Q: What does ML-HSE06 give for a neutral S vacancy defect in Pr2W2S9 in P21/c (S-rich)?
A: The formation enthalpy is 1.37 eV.

Q: What does ML-r²SCAN+rVV10 give for a neutral Te vacancy in CdTe in F-43m (Te-rich)?
A: The formation enthalpy is 2.86 eV.

Task: estimate the ML-r2SCAN result for a neutral La vacancy in La3MnNi8 in R3m (La-rich).
Answer: formation enthalpy 1.18 eV

Task: estimate the ML-r2SCAN result for a neutral As vacancy defect in Mn4InAsN2 in P-6m2 (As-rich).
Answer: formation enthalpy 1.03 eV

Q: What does ML-r2SCAN give for a neutral Cu vacancy defect in ScCu5Ga7 in Imm2 (Cu-rich)?
A: The formation enthalpy is 0.31 eV.

Task: estimate the ML-r2SCAN result for a neutral B vacancy defect in Ti2MnB2 in P4/mbm (B-rich).
Answer: formation enthalpy 3.25 eV

Task: estimate the ML-r2SCAN result for a neutral O vacancy defect in Li2PbZnO4 in P2/m (O-rich).
Answer: formation enthalpy 1.98 eV

Task: estimate the ML-r²SCAN+rVV10 result for a neutral Se vacancy in Cs4PoSe in P4/mmm (Se-rich).
Answer: formation enthalpy 4.16 eV

Q: What does ML-r2SCAN give for a neutral Cu vacancy defect in Y2CuGe in Amm2 (Cu-rich)?
A: The formation enthalpy is 0.86 eV.

Q: What does ML-r2SCAN give for a neutral Fe vacancy in FePd in P4/mmm (Fe-rich)?
A: The formation enthalpy is 1.27 eV.

Q: What does ML-r2SCAN give for a neutral O vacancy defect in TlSbO4 in P-1 (O-rich)?
A: The formation enthalpy is 1.81 eV.

Q: What does ML-r²SCAN+rVV10 give for a neutral Ge vacancy in Ge2As2S7 in Pna21 (Ge-rich)?
A: The formation enthalpy is 1.74 eV.

Task: estimate the ML-r2SCAN result for a neutral Nb vacancy in Ba3Nb3ZnNi5 in Pbcn (Nb-rich).
Answer: formation enthalpy 1.92 eV

Task: estimate the ML-r²SCAN+rVV10 result for a neutral Se vacancy defect in Ta2VSe4 in C2/m (Se-rich).
Answer: formation enthalpy 3.86 eV

Q: What does ML-r2SCAN give for a neutral Li vacancy defect in Li3Tl(NO3)4 in R32 (Li-rich)?
A: The formation enthalpy is 5.09 eV.

Q: What does ML-r2SCAN give for a neutral Zn vacancy defect in Al3AuZn2 in Cmmm (Zn-rich)?
A: The formation enthalpy is 0.19 eV.

Task: estimate the ML-r2SCAN result for a neutral Si vacancy defect in Sc3Mn2Si9 in Immm (Si-rich).
Answer: formation enthalpy 0.70 eV

Task: estimate the ML-r2SCAN result for a neutral Ti vacancy defect in TiPdZn6 in Amm2 (Ti-rich).
Answer: formation enthalpy 1.61 eV

Task: estimate the ML-r2SCAN result for a neutral O vacancy in InV3O9 in P21 (O-rich).
Answer: formation enthalpy 3.21 eV

Q: What does ML-r2SCAN give for a neutral O vacancy defect in AgTa(PO4)2 in C2/m (O-rich)?
A: The formation enthalpy is 3.96 eV.

Q: What does ML-r2SCAN give for a neutral F vacancy defect in Ba2InF7 in P212121 (F-rich)?
A: The formation enthalpy is 5.09 eV.

Task: estimate the ML-r2SCAN result for a neutral Al vacancy defect in Au2AlO2 in R-3m (Al-rich).
Answer: formation enthalpy 9.66 eV

Q: What does ML-r2SCAN give for a neutral P vacancy defect in VCu3P2 in P21 (P-rich)?
A: The formation enthalpy is 1.93 eV.

Task: estimate the ML-r2SCAN result for a neutral O vacancy in YRh2O2C in I4/mmm (O-rich).
Answer: formation enthalpy 4.18 eV

Q: What does ML-r2SCAN give for a neutral Rh vacancy defect in La6Rh2Mg in P4/ncc (Rh-rich)?
A: The formation enthalpy is 2.05 eV.

Task: estimate the ML-r2SCAN result for a neutral Hf vacancy in Hf6AlBi2 in P-62m (Hf-rich).
Answer: formation enthalpy 1.95 eV

Q: What does ML-r2SCAN give for a neutral Mo vacancy defect in V4Mo3Ru in P4/mmm (Mo-rich)?
A: The formation enthalpy is 3.40 eV.

Task: estimate the ML-r2SCAN result for a neutral Mg vacancy defect in Mg3Ta2O8 in Cmce (Mg-rich).
Answer: formation enthalpy 10.01 eV

Task: estimate the ML-r²SCAN+rVV10 result for a neutral O vacancy defect in niobia (Nb2O5) in P21/m (O-rich).
Answer: formation enthalpy 4.78 eV

Q: What does ML-r2SCAN give for a neutral C vacancy defect in WC2 in P63/mmc (C-rich)?
A: The formation enthalpy is 0.96 eV.

Q: What does ML-r2SCAN give for a neutral As vacancy defect in zirconium monoarsenide (ZrAs) in P63/mmc (As-rich)?
A: The formation enthalpy is 4.12 eV.

Task: estimate the ML-r2SCAN result for a neutral Al vacancy defect in LiAg2Al in Fm-3m (Al-rich).
Answer: formation enthalpy 1.47 eV